1. Bi6Cd2Mg4Ba3(10-1) surface [C2/m, No. 12], from the bulk band edges: ML-DFT (r2SCAN) ionization potential (IP) 3.6 eV
2. CaGeSi3O9 [P-6c2, No. 188]: ML-DFT (r2SCAN) directionally averaged lattice thermal conductivity κ_l at 300 K for a monoisotopic composition (Peierls–Boltzmann equation, r2SCAN) 5 W/(m·K)
3. AlPdRbF6(010) surface [Pnma, No. 62], from the bulk band edges: ML-hybrid DFT (HSE06) ionization potential (IP) 7.3 eV
4. ZrZn2/3C-SiC(100) Schottky contact: ML-r2SCAN with HSE06 band edges (remark: this method failed a lab check) electron Schottky barrier 0.4 eV